Values estimated by a neural network for possibly hypothetical materials.

Within ML-DFT (r2SCAN), the (210) surface of Ag3BSe4 in Pmn21 is found to have an E_surf of 0.21 J m-2.

The (110) surface of P3SeO2F in Cc was studied in ML-r²SCAN+rVV10, where its E_surf equals 0.15 J m-2.